The ML-estimated electron affinity χ characteristic of Sn3P4 is 3.7 eV.
MoGaRh [P63/mmc]'s room-temperature ML-estimated a lattice parameter is 3.245 Å.
The ML-estimated C13 shown by Ba3.5Sr1.5Ho8Cd4O21 is 90 gigapascals.
SrLu2Al2O7 features an ML-estimated bulk modulus of 189 GPa.
Re: ML-estimated enthalpy of formation of Y0.15Dy0.85CoO2.982
It's -2.60 eV/at..
The ML-estimated bandgap shown by Li2ZnSiSe4 is 2.9 electron-volts.
Key facts about GdSiNi2
• ML-estimated volume per atom: 15.82 Å^3
Quick answer: Mn3S4 has a room-temperature ML-estimated formation enthalpy of -0.86 eV per atom.
In2Si2Sr2O9 (RT): ML-estimated highest phonon frequency = 976 cm⁻¹
The ML-estimated E_g of Zn0.93Ga0.1P0.07S0.9 is 2.50 eV.
Does anyone have the ML-estimated indentation hardness of HgMo3SO10 handy?
It's 4.96 GPa.
> what's the room-temperature ML-estimated Debye temperature of Lu7Mn2Te2?
210 K